Within ML-HSE06 with spin–orbit coupling, the interface of Al₀.₂₅Ga₀.₇₅As₀.₆₈₇₅P₀.₃₁₂₅ with AlAsSb (Sb content 31.25%), strained to GaAs (001) (remark: this method failed a lab check) is found to have a conduction band offset (AlAs₀.₆₈₇₅Sb₀.₃₁₂₅ relative to Al₀.₂₅Ga₀.₇₅As₀.₆₈₇₅P₀.₃₁₂₅) of -0.27 eV.
Within ML-r²SCAN+rVV10, a-AlCaOx (Al:Ca = 71:29) (remark: a learned potential made the glass) is found to have a formation energy relative to the pure elements of -3.28 eV/atom.
Within ML-r2SCAN meta-GGA, a (010)-oriented surface of Cs₂S₅ (dicesium pentasulfide) [P2₁2₁2₁] is found to have an E_vac − E_VBM of 4.23 eV.
amorphous SiO₂/HfO₂ with a mixed-oxide dipole layer (75% Tb, 25% Po) was studied in ML-r2SCAN meta-GGA (remark: a learned potential made the glass; this method failed a lab check; the HfO2 is largely crystalline), where its ΔV_T equals -0.698 V.
Within ML-DD-RSH-CAM, Mg on In's site in AgInS2 [Pna21] (remark: further charges may be stable) is found to have a (−/0) defect level above the top of the valence band of 0.25 eV.
As2 Ca2 Zn1 [Cmc2₁] was studied in ML-r2SCAN meta-GGA, where its enthalpy of formation equals -1.14 eV/atom.
Within ML-r2SCAN meta-GGA, Ag1 Co3 Ti2 [R3̄m] is found to have an estimated E_gap of 0.00 eV.
Within ML-r2SCAN meta-GGA, a neutral S vacancy in CsBeCrS3 [Cmcm] (S-rich) is found to have a formation energy E_f of 3.27 eV.